Q: What does ML-DFT (r2SCAN) give for monoclinic LiO₈Sb₃ [P2₁/c] (remark: without LO-TO splitting)?
A: The highest Γ-point phonon frequency is 841 1/cm.